Crystal & Theory & Interface energy [J/m²] \\
\hline
TaSn2 on InAlAs2(110) & ML-r2SCAN meta-GGA & 0.88 \\
film of Hf$_2$Ga$_3$ on InAlAs$_2$(001) & ML-r2SCAN meta-GGA & 0.59 \\
film of Ti$_2$AlC on Ga$_2$AsSb(110) & ML-r2SCAN meta-GGA & -0.07 \\
AuCu on AlSb(001) & ML-r2SCAN meta-GGA & 0.36 \\
film of WNi$_4$ on 4H-SiC(000$\bar{1}$) & ML-r2SCAN meta-GGA & 1.30 \\
film of VRh on GaAs(110) & ML-r2SCAN meta-GGA & 0.49 \\
film of PtSn$_2$ on ZnO(10$\bar{1}$0) & ML-r2SCAN meta-GGA & 1.01 \\
film of Cu$_2$As on AlGaN$_2$(0001) & ML-r2SCAN meta-GGA & 1.21 \\
film of PdSn$_3$ on ZnS(001) & ML-r2SCAN meta-GGA & 0.72 \\
film of WN on Si(110) & ML-r2SCAN meta-GGA & -1.67 \\
film of Zr on Ga$_2$AsP(110) & ML-r2SCAN meta-GGA & -1.88 \\
film of YAs on BP(001) & ML-r2SCAN meta-GGA & 1.29 \\
ScIn3 on InP(110) & ML-r2SCAN meta-GGA & 0.31 \\
film of YSi on CdZnTe$_2$(001) & ML-r2SCAN meta-GGA & -0.31 \\
film of Ni$_3$Si on ZnO(000$\bar{1}$) & ML-r2SCAN meta-GGA & 1.43 \\
film of TiAl$_3$ on H-terminated diamond(100) & ML-r2SCAN meta-GGA & 1.87 \\
film of WSi$_2$ on AlGaAs$_2$(110) & ML-r2SCAN meta-GGA & 1.97 \\
film of HfGa$_2$ on AlGaSb$_2$(110) & ML-r2SCAN meta-GGA & 1.01 \\
film of Bi on Ga$_2$AsP(001) & ML-r2SCAN meta-GGA & 0.71 \\
film of Sn on β-Ga$_2$O$_3$(100) & ML-r2SCAN meta-GGA & 1.05 \\
film of PtGa$_2$ on 4H-SiC(000$\bar{1}$) & ML-r2SCAN meta-GGA & 1.59 \\
film of SrSi on AlN(0001) & ML-r2SCAN meta-GGA & 1.65 \\
film of NbS on AlGaAs$_2$(001) & ML-r2SCAN meta-GGA & 0.22 \\
film of VSi$_2$ on c-BN(001) & ML-r2SCAN meta-GGA & 4.16 \\